Rough figures, taken from calculations and perturbed at random.

The approximate r2SCAN meta-GGA data give the trap level E_t − E_v (2+/+) for a pair made of substitutional nitrogen on the oxygen site and substitutional tantalum on the hafnium site in orthorhombic HfO2 (hafnium dioxide) (#29) as 0.14 eV.
Using approximate r2SCAN meta-GGA, we find that the E(d = 4.68 Å) − E(nearest pair) for q = -2 (lowest found) for a pair made of substitutional aluminum on the silicon site and substitutional yttrium on the zirconium site in zircon-type ZrSiO4 is about -0.3 eV.
Note that the approximate HSE06+SOC conduction band offset ΔE_c (positive if lower in Zn0.625Cd0.375Te) for a ZnxCd1−xTe (x = 0.625)/GaSb heterostructure grown on GaSb(110) (remark: this method failed a lab check: barrier for electrons) is about -0.02 eV.
According to approximate r2SCAN meta-GGA, the segregation energy from bulk Si0.5Ge0.5 for the Si0.5Ge0.5/Si(111) interface containing O interstitials (1.95 x 10^14 cm^-2) (remark: the alloy is an ordered stand-in) equals 0.0 eV.
The ideal work of separation with unrelaxed surfaces that approximate r2SCAN meta-GGA assigns to a-ZrO2 with a crystalline V3TaN4 overlayer (remark: a learned potential made the glass) is about 2.1 J m⁻².
For reference, the approximate r2SCAN+rVV10 with HSE06 band edges valence band offset ΔE_v (positive if lower in HfNBr) for HfNBr on MoS2 (remark: this method failed a lab check: barrier for holes) is about 0.81 eV.
For the In0.25Ga0.75N/GaN(0001) heterostructure with an interfacial N atom replaced by Sb (2.85 x 10^14 cm^-2), we find the approximate r2SCAN meta-GGA relative energy (N site in the 2nd atomic layer of GaN vs. main interface site) to be 0.5 eV.
[approximate r2SCAN+rVV10] The work of separation for Ca(111) on top of Bi2O2S(021) (remark: this method failed a lab check: work of separation) is 5.45 J m⁻².
In the case of Ge_i migration in rutile titania (+4 charge state) (remark: The test that the top is a first-order saddle didn't settle), the E_m along [0 0 1] from approximate r2SCAN meta-GGA is about 0.30 eV.
Within the approximate r2SCAN meta-GGA approximation, the migration energy barrier E_m parallel to the (0 0 1) plane for Cu migration by the interstitial mechanism in WS2 (P63/mmc, bulk 2H, charge +1) takes the value 0.2 eV.
In the approximate r2SCAN with HSE06 band edges description of WSi2 deposited on Si(110), with interfacial Pd (remark: this method failed its lab check), the hole Schottky barrier is 0.18 eV.
Next is the YOF(0001)/WSe2(0001) heterojunction, where approximate r2SCAN+rVV10 with HSE06 band edges puts the valence band offset ΔE_v (positive if lower in WSe2) at about -2.85 eV.
